Within ML-hybrid DFT (HSE06), a (1 0 0)-oriented Sc5La3N8 surface (space group Amm2) (from the bulk band edges) is found to have an E_vac − E_VBM of 3.09 eV. Within ML-r2SCAN+rVV10, a (0 0 1)-oriented In3SbS4 surface (space group P2_1/m) (from the bulk band edges) is found to have an E_vac − E_VBM of 5.71 eV. Within ML-DFT (r2SCAN), a (0001)-oriented KBaYB2O6 surface (space group R-3c) (from the bulk band edges) is found to have an E_vac − E_VBM of 3.98 eV. The (010) surface of Ag2InAsS4 (space group Pmn21) (from the bulk band edges) was studied in ML-hybrid DFT (HSE06), where its E_vac − E_VBM equals 5.95 eV.